Read every value below as a machine-learned estimate of what the stated method would give, not as a calculation or measurement. Some random noise has been added.

Within the estimated r2SCAN meta-GGA approximation, the interfacial segregation energy for one Al atom in place of a host Si atom at the buried interface of a-Dy<sub>0.6</sub>Hf<sub>0.4</sub>O<sub>1.7</sub>-covered SiGe<sub>3</sub>(001) (remark: an idealized interface; a learned potential made the glass) takes the value -0.1 eV.
Entry for one W atom in an interstitial position sitting between the ZrC (rock salt) film and the Ge(110) surface (remark: an idealized interface): estimated r2SCAN meta-GGA interface segregation energy (lowest-energy interface site minus semiconductor bulk site) = -3.7 eV.
The estimated r2SCAN meta-GGA bulk-to-interface transfer energy (dopant energy at the best interface site minus that in the semiconductor) for a substitutional C atom at the Si(001) face beneath a layer of a-Si<sub>0.7</sub>Ge<sub>0.3</sub>O<sub>2</sub> (remark: an idealized interface; a learned potential made the glass) is -1.0 eV.
Entry for a single B atom replacing Si located at the Si(001)/a-Y<sub>0.8</sub>Sr<sub>0.2</sub>O<sub>1.4</sub> boundary (remark: an idealized interface; a learned potential made the glass): estimated r2SCAN meta-GGA solute segregation energy (energy with the dopant at its preferred interface site less that with it in the semiconductor) = -0.71 eV.
Result for interstitial Mo at the Si(001) face beneath a layer of a-Ga<sub>0.7</sub>La<sub>0.3</sub>O<sub>1.5</sub> (remark: an idealized interface; a learned potential made the glass), estimated r2SCAN meta-GGA level, interface segregation energy: about 0.0 eV.
When Mg substituting for Si sitting between the La film and the Si(110) surface (remark: an idealized interface) is treated with estimated r2SCAN meta-GGA, the segregation energy per dopant atom is -2.8 eV.
Q: What is the estimated r2SCAN meta-GGA energy of segregation (dopant at the optimal interface site minus dopant in the semiconductor) for one As atom in place of a host Ge atom sitting between the V<sub>3</sub>Si film and the Ge(110) surface (remark: an idealized interface)? A: about -2.0 eV.
As for a single Ag interstitial at the interface of Si(111) with an overlayer of Ni<sub>3</sub>Ge (remark: an idealized interface), the interface segregation energy (referenced to the dopant inside the semiconductor, negative if the best interface site attracts it) with estimated r2SCAN meta-GGA comes out at -2.00 eV.
Within the estimated r2SCAN meta-GGA approximation, the energy of segregation (dopant at the optimal interface site minus dopant in the semiconductor) for Ga on the Ge sublattice at the interface of Ge(111) with an overlayer of Na (remark: an idealized interface) takes the value -0.4 eV.
For one Nb atom in an interstitial position at the interface between ScPt<sub>3</sub> (relaxed from COD 1523300) and Si(111) (remark: an idealized interface), estimated r2SCAN meta-GGA gives the interfacial segregation energy as -2.23 eV.
Result for the Nb interstitial at the boundary between Si(110) and a film of Mo<sub>3</sub>Si (A15) (remark: an idealized interface), estimated r2SCAN meta-GGA level, segregation energy (final minus initial energy as the dopant leaves the semiconductor interior for the best interface site): about -2.6 eV.
Property: interface segregation energy; system: one Zr atom in an interstitial position at an interface site in the NbGe<sub>2</sub>/Si(001) stack (remark: an idealized interface); estimated r2SCAN meta-GGA value: about -2.80 eV.
Here the segregation energy per dopant atom for Sn substituting for Si at the Si(001) face beneath a layer of a-Ga<sub>0.9</sub>Al<sub>0.1</sub>O<sub>1.5</sub> (remark: an idealized interface; a learned potential made the glass) is given by estimated r2SCAN meta-GGA as 0.1 eV.
Applied to Zr at an interstitial site at the SiGe(110) face beneath a layer of K (bcc) (remark: an idealized interface), estimated r2SCAN meta-GGA gives the interfacial segregation energy as -2.1 eV.
For the NiSb (NiAs type)/Si(001) heterointerface hosting one Ru atom in an interstitial position (remark: an idealized interface), estimated r2SCAN meta-GGA gives the interface segregation energy (referenced to the dopant inside the semiconductor, negative if the best interface site attracts it) as about -2.8 eV.
For H at an interstitial site located at the Si(001)/YIr (relaxed from COD 1523282) boundary (remark: an idealized interface), estimated r2SCAN meta-GGA gives the dopant segregation energy (positive if the dopant prefers the semiconductor interior to every interface site) as -1.7 eV.
